Machine-learning estimates.

At the ML-DFT-r2SCAN level, orthorhombic dysprosium aluminate [Pnma, orthorhombic] shows a total IR intensity of 4091 km/mol. At the ML-r²SCAN+U and HSE06 level, BaMgTiF7 [P21/c] shows a total IR intensity of 2892 km/mol. According to ML-r²SCAN+rVV10 and r²SCAN, alpha-NaFeO2-type BiKSe₂ has a total IR intensity of 1178 km/mol. At the ML-r²SCAN+rVV10 and r²SCAN level, rhombohedral GaSiTe [R3̄m, rhombohedral] shows a total IR intensity of 272 km/mol.